Estimates for ideal, clean interfaces

ML-estimated r2SCAN+rVV10 gives a film of Na(110) on NbSi₂(112̄1) (remark: this method has passed no lab check, and failed one on pairs that react) a work of separation of 1.31 J/m².